Estimates, from a fitted model

For each compound: ML-estimated E_g [eV]; ML-estimated modulus of compression [GPa]; ML-estimated Vickers hardness [gigapascals]
Cu₀.₂Ag₁.₈Se is 0.46 63 0.50
Zn₀.₁₅Hg₀.₈₅Te is 0.14 44.2 0.46
Tl0.9Rb0.1Cl is 3.41 20.2 0.22
B₄Sn(TeO)₄ is 1.61 17.8 3.9
Cr₂GeS₄ is 1.02 65 3.7
La₃Ta₃MoO₁₄ is 2.98 142 7.2
BKO₈S₂ (P2/c, No. 13) is 7.94 23.3 2.4
Mo₃H₈SBr₄O₁₃ is 2.56 20.1 1.3
Bi2S2.4Se0.6 is 0.89 38.2 1.2
EuHgS4Ge is 2.35 41.4 1.9
CuNiI₄ is 1.28 19.1 1.1
Dy0.8In0.2AsO4 is 4.80 125 6.0
Ta₂W₃O₁₁ is 0.89 231 13
Sn₂SO₅ is 3.64 39.2 4.1
I-42d BS2O is 3.36 14.1 3.2
Mn₀.₉₅Cd₀.₀₅O is 3.60 148 4.7